Output of a DFT surrogate for possibly hypothetical materials:

| compound | space group | functional | remark | result |
|---|---|---|---|---|
| SnTe2 | Fdd2, orthorhombic | ML-HSE | - | predicted E_gap 1.46 eV |
| Ti4NiP | P4/nbm, tetragonal | ML-r²SCAN | - | incompressibility 154 GPa |
| Nb(110) on ScPO4(100) (zircon structure) | - | ML-r2SCAN+rVV10 with HSE06 band edges | - | barrier height ΦBn 1.81 eV |
| amorphous ZrO2 with a Lu3Sr metal gate | - | ML-r²SCAN | a learned potential made the glass | W_sep (unrelaxed) 4.23 J/m² |
| Ni3Cu4Zn | P4mm, tetragonal | ML-r²SCAN | - | ΔEf -0.02 eV/atom |
| Mo6Cu11C5 | C2/m | ML-r²SCAN | - | incompressibility 213 GPa |
| film of Pmc2_1 AlGaN2(100) [wurtzite (11-20)] on Im-3m V(110) | - | ML-r2SCAN+rVV10 | this method failed a lab check | ideal work of separation 3.97 J/m² |
| PmUSn3 | Pmmn, orthorhombic | ML-PBEsol + SOC | - | room-temperature resistivity 68 micro-ohm cm |
| Ti12Fe3CuRu15Pt4 | P6_3/mmc, hexagonal | ML-r²SCAN | - | ωp 2.11 eV |
| R-3m SrNiF6(11-20) with a P6/mmm LaAl2(10-12) overlayer | - | ML-r2SCAN+rVV10 with HSE06 band edges | this method failed a lab check | barrier height ΦBn 0.37 eV |
| junction between β-Al1.5In0.5O3 and β-Ga2O3 grown on β-Al1.5In0.25Ga0.25O3(−201) | - | an ML model of a dielectric-dependent hybrid + SOC | this method failed a lab check | conduction-band offset (β-Ga2O3 minus β-Al1.5In0.5O3) -0.96 eV |
| Ir2SiP(100) surface | Pnma, orthorhombic | an ML model of the study of adsorption in HSE06 (starting from r2SCAN's structures) | - | energy of adsorption of OH from the Heyd–Scuseria–Ernzerhof (HSE06) functional -0.54 eV |
| Ni2GeO3 | C2221 | ML-HSE | - | ΔEf -1.13 eV/atom |
| Tl(10-10) contact to ML WS2 | - | ML-r2SCAN+rVV10 with HSE06 band edges | this method failed a lab check | barrier height ΦBn 0.32 eV |
| Ca2Cr2O5Se2 | R3m, rhombohedral | ML-r²SCAN | - | incompressibility 84 GPa |
| CuAu(101) on CaZrO3(001) (orthorhombic perovskite structure) | - | ML-r2SCAN+rVV10 with HSE06 band edges | - | barrier height ΦBn 2.24 eV |
| Ca9La3Rh10 | P-1, triclinic | ML-r²SCAN | - | ωp 2.48 eV |
| junction between ZnO and Al0.5625Ga0.4375N grown on Cd0.0625Zn0.9375O(0001) | - | ML-HSE06 + SOC | this method failed a lab check | valence-band offset (ZnO minus Al0.5625Ga0.4375N) 0.26 eV |
| Ca2RaFe(CO3)4 | P-1, triclinic | ML-r2SCAN+U | without LO-TO splitting | top zone-centre optical mode 1487 cm⁻¹ |
| Fm-3m NaF(100)/R-3m RbPrSe2(0001) heterojunction | - | ML-r2SCAN+rVV10 with HSE06 band edges | 4f levels left out | valence-band offset (NaF minus RbPrSe2) -5.69 eV |
| amorphous Ge0.28P0.33Te0.16S0.23 | - | ML-r2SCAN+D3 | a learned potential made the glass | energy of formation (E_form) -0.02 eV/atom |
| Pb(111) on WSi2(110) (molybdenum disilicide structure) | - | ML-r2SCAN+rVV10 | this method failed a lab check | ideal work of separation 1.51 J/m² |
| Co4Rh4Si(111) surface | I-43m, cubic | ML-r²SCAN | - | E_surf 2.06 J/m² |
| K4CaAsP | R3m | ML-r²SCAN | - | ΔEf -0.65 eV/atom |